A fitted model's guesses:

When Fm-3m Ag(111) on P63/mmc Zr2N2S(0001) is calculated with ML-r2SCAN+rVV10 with HSE06 band edges (remark: this method failed a lab check), the electron barrier is -0.10 eV.